Surrogate-model predictions

Within ML-estimated r2SCAN, N substituting C and migrating via a C vacancy [0] in SiC (space group F-43m) (3C) is found to have a migration energy of 3.84 eV.